tetragonal silver mercury gallium telluride Ag3Hg2Ga3Te8 (P-4, #81)
functional: ML-r2SCAN+rVV10
K: 47 GPa

orthorhombic Er2TeS2 (Immm, #71)
functional: ML-r2SCAN+rVV10
K: 49 GPa

tetragonal lanthanum copper nitride La3CuN3 (P4/mmm, #123)
functional: ML-r2SCAN
K: 121 GPa

orthorhombic GePTe2 (Pmmm, #47)
functional: ML-r2SCAN+rVV10
K: 60 GPa

hexagonal niobium sulfide Nb3S4 (P63/m, #176)
functional: ML-r2SCAN+rVV10
K: 88 GPa

orthorhombic sodium barium fluoride NaBaF3 (Cmcm, #63)
functional: ML-r2SCAN
K: 51 GPa

tetragonal chromium sulfide Cr5S4 (I4/m, #87)
functional: ML-r2SCAN
K: 57 GPa

cubic barium hafnium fluoride BaHfF6 (Fm-3m, #225)
functional: ML-r2SCAN+U
K: 43 GPa